Approximate values from a learned model for materials that may not exist:

With ML-r2SCAN, we obtain for Yb3SiO [Pnma] a free-carrier plasma frequency of 0.79 eV.

With ML-r2SCAN+rVV10, we obtain for Na3Ca2NpS6 [#12] an electron effective mass m* of 6.1 m_e.